bismuth rhodium oxide (BiRhO3) (#2)
functional: ML-r2SCAN
ion-clamped dielectric constant (r²SCAN): 9.5

F12 Li3 O1 Se2 Ta3 (#63)
functional: ML-r²SCANh
clamped-ion dielectric permittivity ε(∞): 2.72